a-(HfO₂)₀.₄₃(BaO)₀.₄₃(ZrO₂)₀.₁₄ by ML-r2SCAN+rVV10 (remark: a learned potential made the glass) -> E_form -3.5 eV atom⁻¹
amorphous Ga40Sn36Si18Se6 oxide by ML-r2SCAN+rVV10 (remark: a learned potential made the glass) -> E_form -2.0 eV atom⁻¹
a-(Ta₂O₅)₀.₆₉₅(HfO₂)₀.₁₈₆(BaO)₀.₁₁₉ by ML-r2SCAN+rVV10 (remark: a learned potential made the glass) -> E_form -3.1 eV atom⁻¹
a-(Sc₂O₃)₀.₅₉(Al₂O₃)₀.₄₁ by ML-r2SCAN+rVV10 (remark: a learned potential made the glass) -> E_form -3.6 eV atom⁻¹
amorphous Co48B31Fe12P9 by ML-r²SCAN (remark: a learned potential made the glass) -> E_form -0.1 eV atom⁻¹
amorphous Si62Fe32O6 at 2.504 g/cm³ by ML-r2SCAN+rVV10 (remark: a learned potential made the glass) -> E_form -0.1 eV atom⁻¹
amorphous Al71Ni29 oxynitride with 50% N by ML-r2SCAN+rVV10 (remark: a learned potential made the glass) -> E_form -1.9 eV atom⁻¹
a-Mg₁₉Te₇₂Se₉ (at.%) by ML-r2SCAN+rVV10 (remark: a learned potential made the glass) -> E_form -0.2 eV atom⁻¹
amorphous B86Zn14 oxide by ML-r2SCAN+rVV10 (remark: a learned potential made the glass) -> E_form -2.4 eV atom⁻¹
a-(ZnO)₀.₆₅₉(Ga₂O₃)₀.₁₁₇(SnO₂)₀.₂₂₃ by ML-r2SCAN+rVV10 (remark: a learned potential made the glass) -> E_form -1.7 eV atom⁻¹
a-(Ga₂O₃)₀.₇₇(ZrO₂)₀.₂₃ by ML-r2SCAN+rVV10 (remark: a learned potential made the glass) -> E_form -2.2 eV atom⁻¹
amorphous Sb68W32 oxide by ML-r2SCAN+rVV10 (remark: a learned potential made the glass) -> E_form -1.7 eV atom⁻¹
amorphous B65Y35 oxide by ML-r2SCAN+rVV10 (remark: a learned potential made the glass) -> E_form -3.1 eV atom⁻¹
amorphous Co₈₃W₁₇ alloy (at.%) by ML-r²SCAN (remark: a learned potential made the glass) -> E_form 0.2 eV atom⁻¹
a-(Nb₂O₅)₀.₄₀₈(ZrO₂)₀.₅₉₂ by ML-r2SCAN+rVV10 (remark: a learned potential made the glass) -> E_form -3.2 eV atom⁻¹
a-(HfO₂)₀.₇₈(P₂O₅)₀.₂₂ by ML-r2SCAN+rVV10 (remark: a learned potential made the glass) -> E_form -3.3 eV atom⁻¹
amorphous As19Ge32Ag49 by ML-r2SCAN+rVV10 (remark: a learned potential made the glass) -> E_form 0.2 eV atom⁻¹
amorphous Si60Y16Al16Ni8 oxynitride with 18% N by ML-r2SCAN+rVV10 (remark: a learned potential made the glass) -> E_form -2.7 eV atom⁻¹
amorphous Al62Si30Fe8 oxide by ML-r2SCAN+rVV10 (remark: a learned potential made the glass) -> E_form -3.0 eV atom⁻¹
a-Ge₁₆P₁₁Te₄₃Se₃₀ (at.%) by ML-r2SCAN+rVV10 (remark: a learned potential made the glass) -> E_form 0.0 eV atom⁻¹
a-Ag₃Sb₃₇Se₆₀ (at.%) by ML-r2SCAN+rVV10 (remark: a learned potential made the glass) -> E_form -0.2 eV atom⁻¹
a-Mg₃₁Te₃₄S₃₅ (at.%) by ML-r2SCAN+rVV10 (remark: a learned potential made the glass) -> E_form -0.7 eV atom⁻¹
a-(SnO₂)₀.₅₅₇(ZrO₂)₀.₃₅(In₂O₃)₀.₀₉₃ by ML-r2SCAN+rVV10 (remark: a learned potential made the glass) -> E_form -2.4 eV atom⁻¹
a-(Al₂O₃)₀.₂₈₈(BaO)₀.₅₆₁(Ta₂O₅)₀.₁₅₁ by ML-r2SCAN+rVV10 (remark: a learned potential made the glass) -> E_form -3.2 eV atom⁻¹
amorphous Al54Si32Ni14 oxynitride with 12% N by ML-r2SCAN+rVV10 (remark: a learned potential made the glass) -> E_form -2.7 eV atom⁻¹
a-Al₀.₇Bi₀.₂₅Si₀.₀₅O₀.₆₁N₀.₆₁ by ML-r2SCAN+rVV10 (remark: a learned potential made the glass) -> E_form -1.9 eV atom⁻¹
amorphous Si61Y39 oxynitride with 37% N by ML-r2SCAN+rVV10 (remark: a learned potential made the glass) -> E_form -2.6 eV atom⁻¹
amorphous B34W29Ge26Si11 oxide by ML-r2SCAN+rVV10 (remark: a learned potential made the glass) -> E_form -2.2 eV atom⁻¹
a-Hf₀.₈₂Zr₀.₁₂Nb₀.₀₆O₀.₈₁N₀.₈₁ by ML-r2SCAN+rVV10 (remark: a learned potential made the glass) -> E_form -2.6 eV atom⁻¹
a-(ZnO)₀.₅₁₁(SiO₂)₀.₂₀₇(MgO)₀.₁₉₆(Ga₂O₃)₀.₀₈₇ by ML-r2SCAN+rVV10 (remark: a learned potential made the glass) -> E_form -2.2 eV atom⁻¹
amorphous Si57Sn22B21 oxide by ML-r2SCAN+rVV10 (remark: a learned potential made the glass) -> E_form -2.6 eV atom⁻¹
a-(In₂O₃)₀.₃₈₉(HfO₂)₀.₃₃₃(ZnO)₀.₂₇₈ by ML-r2SCAN+rVV10 (remark: a learned potential made the glass) -> E_form -2.3 eV atom⁻¹